- amorphous Ag13Se87: ML-r²SCAN+rVV10 (remark: a learned potential made the glass) ΔE_form 0.09 eV/atom
- (PbO)0.85(SiO2)0.15 glass: ML-r²SCAN+rVV10 (remark: a learned potential made the glass) ΔE_form -1.60 eV/atom
- (Nb2O5)0.62(Ta2O5)0.38 glass: ML-r²SCAN+rVV10 (remark: a learned potential made the glass) ΔE_form -2.90 eV/atom
- amorphous Sb20S57Se23: ML-r²SCAN+rVV10 (remark: a learned potential made the glass) ΔE_form -0.01 eV/atom